# Machine-learning estimates for known or invented materials

Calculations on La6SnP4 in Cmcm with ML-hybrid DFT (HSE06) yield a predicted band gap of 0.0 eV. With ML-DFT (r2SCAN), we obtain for cesium cyanide (CsCN) in P4/mmm a formation energy of -0.3 eV/atom. Calculations on Al1 Ga1 P1 Sb1 in R3m with ML-DFT (r2SCAN) (remark: without LO-TO splitting) yield a highest zone-center phonon of 401 cm-1. With ML-hybrid DFT (HSE06), we obtain for As2 Ni10 S7 in P2_1/c a predicted band gap of 0.0 eV. With ML-r2SCAN and r2SCAN+rVV10, we obtain for Mn3In7SnBi3S8 in P1 a static dielectric constant of 19. With ML-r2SCAN+rVV10, we obtain for CdCl2(0001) (R-3m) on Cu3Al(100) (Pmmn) (remark: this method failed a lab check) a work of separation of 0.3 J/m². Calculations on a Zn(Cu) center in Al1 Cu1 Se4 Zn2 in I-42m with ML-r2SCAN with HSE06 band edges (remark: further charges may be stable) yield a transition level above valence band (+1/0) of 2.2 eV. With ML-r2SCAN+rVV10 with HSE06 band edges, we obtain for the GeO2(110) (P4_2/mnm)/CaMg2As2(10-11) (P-3m1) heterointerface a valence offset (film less substrate) of -3.6 eV. With ML-DFT (r2SCAN), we obtain for Al2 Be1 Cu2 Mg1 O7 in P-1 a bulk modulus of 182 GPa. Calculations on As12 Cd8 Dy2 Ru4 Sr1 in P-3m1 with ML-hybrid DFT (HSE06) (remark: 4f levels left out) yield a predicted band gap of 0.0 eV. With an ML model of a dielectric-dependent hybrid+SOC, we obtain for the β-(AlxGa1−x)2O3 (x = 0.625)–β-Al1.25In0.5Ga0.25O3 heterointerface, coherently strained to (010)-oriented β-Al0.5In0.25Ga1.25O3 (remark: this method failed a lab check) an electron barrier from the first layer into the second of -0.9 eV. With ML-hybrid DFT (HSE06), we obtain for Si on Al's site in InAlO3 in P63/mmc (remark: further charges may be stable) a transition level above valence band (+1/0) of 4.1 eV. With ML-r2SCAN+rVV10, we obtain for R-3m Sr3V2O8(0001) on Pn-3m Cu2O(110) (remark: this method failed a lab check) a work of separation of 1.4 J/m². With ML-DFT (r2SCAN), we obtain for Hg4 Mg4 Pr3 in I4/m a resistivity at 300 K of 57 μΩ cm. Calculations on largely disordered Mo3Ni on amorphous HfSiO4 with 2 O/nm² between them with ML-DFT (r2SCAN) (remark: a learned potential made the glass) yield a unrelaxed work of separation of 1.7 J/m². Calculations on Cd2 Pr1 in P6/mmm with ML-DFT (r2SCAN) yield a shear modulus of 26 GPa.